Estimates from a network trained on simulations for possibly hypothetical materials

* interface of Ga0.75In0.25As with Al0.25In0.75As grown on InP(001): ML-HSE06 with spin–orbit coupling (remark: this method failed a lab check) band offset CBM(In0.75Al0.25As) − CBM(In0.25Ga0.75As) 0.1 eV
* interface of Al0.875Ga0.125As0.0625Sb0.9375 with Ga0.5625In0.4375P grown on Cd0.375Mg0.625S(001): ML-HSE06 with spin–orbit coupling (remark: this method failed a lab check) band offset CBM(In0.4375Ga0.5625P) − CBM(Al0.875Ga0.125As0.0625Sb0.9375) 0.0 eV
* interface of InSb0.25As0.75 with In0.25Al0.75As0.75Sb0.25 grown on InAs(110): ML-HSE06 with spin–orbit coupling (remark: this method failed a lab check) band offset CBM(In0.25Al0.75As0.75Sb0.25) − CBM(InAs0.75Sb0.25) 0.7 eV
* interface of Ga0.125In0.875As with Al0.5625Ga0.4375As0.375Sb0.625 grown on InP(110): ML-HSE06 with spin–orbit coupling (remark: this method failed a lab check) band offset CBM(Al0.5625Ga0.4375As0.375Sb0.625) − CBM(In0.875Ga0.125As) 1.0 eV
* interface of Ga0.6875In0.3125As with Ga0.5In0.5P grown on GaAs(001): ML-HSE06 with spin–orbit coupling (remark: this method failed a lab check) band offset CBM(In0.5Ga0.5P) − CBM(In0.3125Ga0.6875As) 0.5 eV
* interface of Ga0.875Al0.125P with Ga0.75Al0.25As grown on Si0.21875Ge0.78125(001): ML-HSE06 with spin–orbit coupling (remark: this method failed a lab check) band offset CBM(Al0.25Ga0.75As) − CBM(Al0.125Ga0.875P) 0.2 eV
* interface of InSb0.1875As0.8125 with AlSb0.9375As0.0625 grown on In0.75Ga0.25As(001): ML-HSE06 with spin–orbit coupling (remark: this method failed a lab check) band offset CBM(AlAs0.0625Sb0.9375) − CBM(InAs0.8125Sb0.1875) 1.2 eV
* interface of GaAs with ZnS0.5Se0.3125Te0.1875 grown on GaAs(001): ML-HSE06 with spin–orbit coupling (remark: this method failed a lab check) band offset CBM(ZnS0.5Se0.3125Te0.1875) − CBM(GaAs) 0.2 eV
* Cd0.75Mg0.25Te/Hg0.375Cd0.625Se0.5625Te0.4375 on CdTe(001): ML-HSE06 with spin–orbit coupling (remark: this method failed a lab check) band offset CBM(Hg0.375Cd0.625Se0.5625Te0.4375) − CBM(Cd0.75Mg0.25Te) -1.1 eV
* interface of Al0.6875Ga0.3125P0.625Sb0.375 with AlP grown on Al0.5625Ga0.4375As(110): ML-HSE06 with spin–orbit coupling (remark: this method failed a lab check) band offset CBM(AlP) − CBM(Al0.6875Ga0.3125P0.625Sb0.375) -0.2 eV
* interface of Ga0.625Al0.375As with In0.75Ga0.25As0.875P0.125 grown on InP(001): ML-HSE06 with spin–orbit coupling (remark: this method failed a lab check) band offset CBM(In0.75Ga0.25As0.875P0.125) − CBM(Al0.375Ga0.625As) -0.6 eV
* In0.25Al0.75As/Hg0.1875Mg0.8125S0.375Se0.625 on Al0.25Ga0.75As(001): ML-HSE06 with spin–orbit coupling (remark: this method failed a lab check) band offset CBM(Hg0.1875Mg0.8125S0.375Se0.625) − CBM(In0.25Al0.75As) -0.5 eV
* interface of Ga0.6875In0.3125As with Ga0.125Al0.875P grown on GaAs(001): ML-HSE06 with spin–orbit coupling (remark: this method failed a lab check) band offset CBM(Al0.875Ga0.125P) − CBM(In0.3125Ga0.6875As) 0.0 eV
* Si0.75Ge0.25/Si0.40625Ge0.59375 on Si0.9375Sn0.0625(110): ML-HSE06 with spin–orbit coupling (remark: this method failed a lab check) band offset CBM(Si0.40625Ge0.59375) − CBM(Si0.75Ge0.25) 0.1 eV
* ZnSe/In0.375Al0.125Ga0.5As on InP(001): ML-HSE06 with spin–orbit coupling (remark: this method failed a lab check) band offset CBM(In0.375Al0.125Ga0.5As) − CBM(ZnSe) -0.4 eV
* interface of In0.1875Al0.8125As0.9375P0.0625 with Al0.25Ga0.75As0.9375P0.0625 grown on InP(110): ML-HSE06 with spin–orbit coupling (remark: this method failed a lab check) band offset CBM(Al0.25Ga0.75As0.9375P0.0625) − CBM(In0.1875Al0.8125As0.9375P0.0625) -0.5 eV
* Cd0.3125Mg0.6875S/GaAs on GaAs0.625Sb0.375(001): ML-HSE06 with spin–orbit coupling (remark: this method failed a lab check) band offset CBM(GaAs) − CBM(Cd0.3125Mg0.6875S) -0.4 eV
* interface of InP with In0.1875Al0.3125Ga0.5As grown on GaAs(001): ML-HSE06 with spin–orbit coupling (remark: this method failed a lab check) band offset CBM(In0.1875Al0.3125Ga0.5As) − CBM(InP) 0.3 eV
* interface of MgSe0.5S0.5 with Zn0.4375Cd0.4375Mg0.125Se grown on InP(001): ML-HSE06 with spin–orbit coupling (remark: this method failed a lab check) band offset CBM(Zn0.4375Cd0.4375Mg0.125Se) − CBM(MgS0.5Se0.5) -0.9 eV
* interface of GaP0.625As0.375 with Al0.25Ga0.75As0.1875Sb0.8125 grown on GaAs(110): ML-HSE06 with spin–orbit coupling (remark: this method failed a lab check) band offset CBM(Al0.25Ga0.75As0.1875Sb0.8125) − CBM(GaAs0.375P0.625) -0.2 eV
* In0.8125Ga0.1875As0.1875P0.6875Sb0.125/In0.375Al0.625As on GaSb(001): ML-HSE06 with spin–orbit coupling (remark: this method failed a lab check) band offset CBM(In0.375Al0.625As) − CBM(In0.8125Ga0.1875As0.1875P0.6875Sb0.125) 0.5 eV
* interface of Al0.9375In0.0625As with In0.5625Al0.1875Ga0.25As grown on GaAs(110): ML-HSE06 with spin–orbit coupling (remark: this method failed a lab check) band offset CBM(In0.5625Al0.1875Ga0.25As) − CBM(In0.0625Al0.9375As) -0.3 eV
* interface of ZnSe with Al0.75In0.25As grown on GaAs(110): ML-HSE06 with spin–orbit coupling (remark: this method failed a lab check) band offset CBM(In0.25Al0.75As) − CBM(ZnSe) 0.1 eV
* In0.5625Ga0.4375As/In0.8125Al0.1875As0.625P0.375 on In0.875Ga0.125As(001): ML-HSE06 with spin–orbit coupling (remark: this method failed a lab check) band offset CBM(In0.8125Al0.1875As0.625P0.375) − CBM(In0.5625Ga0.4375As) 0.3 eV